Within ML-DFT-r2SCAN, K6(XeO6)(O2) in P-1 is found to have a conduction-band effective mass of 4.2 m0.
57.8SiO<sub>2</sub>·12Al<sub>2</sub>O<sub>3</sub>·21.7ZrO<sub>2</sub>·8.4La<sub>2</sub>O<sub>3</sub> glass was studied in ML-r²SCAN+rVV10 (remark: a learned potential made the glass), where its elastic modulus equals 84 GPa.
Within ML-r²SCAN+rVV10, amorphous H51Al31Zr18 at 1.963 g/cm³ (remark: a learned potential made the glass) is found to have an elastic modulus of 94 GPa.
Si<sub>0.9</sub>Ta<sub>0.1</sub>O<sub>1.813</sub>N<sub>0.158</sub> glass was studied in ML-DFT-r2SCAN (remark: a learned potential made the glass), where its formation energy equals -2.72 eV per atom.